Estimates from a network trained on simulations.

Ta₇₄As₂₆ glass
functional: ML-r²SCAN+rVV10
remark: a learned potential made the glass
density: 14.22 g/cm³

As₃₉Sb₃₃Se₂₈ glass
functional: ML-HSE06
remark: a learned potential made the glass
predicted gap without tail states: 1.49 eV